Machine-learning estimates, not calculations

Within ML-estimated r²SCAN+rVV10, a film of Ca(111) on Ti5Se4(110) is found to have a work of separation of 1.2 J/m². a film of PaAs(100) on ZnTe(100) was studied in ML-estimated r²SCAN+rVV10 (remark: this method failed a lab check: work of separation), where its work of separation equals 0.77 J/m². Within ML-estimated r²SCAN+rVV10, a film of Ni3Ge(111) on CaCl2(100) (remark: this method failed a lab check: work of separation) is found to have a work of separation of 0.49 J/m². a film of BaAgSb(0001) on Ba3V2O8(0001) was studied in ML-estimated r²SCAN+rVV10, where its work of separation equals 0.74 J/m². Sb2O3(100) (valentinite structure) covered by Mg(0001) was studied in ML-estimated r²SCAN+rVV10 (remark: this method failed a lab check: a work of adhesion's change between two substrates), where its work of separation equals 0.34 J/m². Pm-3m Ca3BiN(110) on Pm-3m KMgF3(110) was studied in ML-estimated r²SCAN+rVV10, where its work of separation equals 0.59 J/m². a film of Pd16S7(110) on Ti2C(110) was studied in ML-estimated r²SCAN+rVV10, where its work of separation equals 4.95 J/m². Within ML-estimated r²SCAN+rVV10, a film of Ni3S2(01-12) on Si(110) (remark: this method failed a lab check: work of separation) is found to have a work of separation of 3.14 J/m². P6/mmm YB2(10-11) on R-3m PdCoO2(0001) was studied in ML-estimated r²SCAN+rVV10, where its work of separation equals 4.56 J/m². Fm-3m Pb(111) on P-3m1 Ge2Sb2Te5(0001) was studied in ML-estimated r²SCAN+rVV10 (remark: this method failed a lab check: work of separation), where its work of separation equals 0.44 J/m². Within ML-estimated r²SCAN+rVV10, a film of TaNi3(100) on BaMg2Bi2(10-11) (remark: this method failed a lab check: work of separation) is found to have a work of separation of 1.7 J/m². a film of PtCoO2(0001) on NiB(010) was studied in ML-estimated r²SCAN+rVV10, where its work of separation equals 4.77 J/m². Pm-3m HoHg(110) on Pmmn Ag3Sn(100) was studied in ML-estimated r²SCAN+rVV10, where its work of separation equals 1.92 J/m². Within ML-estimated r²SCAN+rVV10, a film of Ca2Ta2O7(100) on Bi2TeO6(010) is found to have a work of separation of 1.89 J/m². MgF2(101) (rutile structure) covered by Pb(001) was studied in ML-estimated r²SCAN+rVV10 (remark: this method failed a lab check: a work of adhesion's change between two substrates), where its work of separation equals 0.29 J/m². Within ML-estimated r²SCAN+rVV10, a film of YRh2(100) on CaMg2As2(0001) (remark: this method failed a lab check: work of separation) is found to have a work of separation of 2.13 J/m². Within ML-estimated r²SCAN+rVV10, a film of PtSn(10-10) on Ni3C(10-14) is found to have a work of separation of 3.09 J/m². Fm-3m Co2FeAl(100) on Pnma TiB(001) was studied in ML-estimated r²SCAN+rVV10, where its work of separation equals 4.63 J/m². Within ML-estimated r²SCAN+rVV10, a film of Y4C5(100) on Ta(110) is found to have a work of separation of 2.37 J/m². Fm-3m BaF2(110) on R-3c LaAlO3(11-20) was studied in ML-estimated r²SCAN+rVV10, where its work of separation equals 0.92 J/m². Within ML-estimated r²SCAN+rVV10, Al2SiO5(001) (andalusite structure) covered by Pb(111) (remark: this method failed a lab check: a work of adhesion's change between two substrates) is found to have a work of separation of 0.44 J/m². Within ML-estimated r²SCAN+rVV10, a film of TaTe4(100) on Ni3P(110) is found to have a work of separation of 1.01 J/m². Within ML-estimated r²SCAN+rVV10, a film of hexagonal Si3N4(10-10) on AlF3(11-20) is found to have a work of separation of 0.75 J/m². a film of KYS2(10-14) on CsAu(110) was studied in ML-estimated r²SCAN+rVV10, where its work of separation equals 0.47 J/m².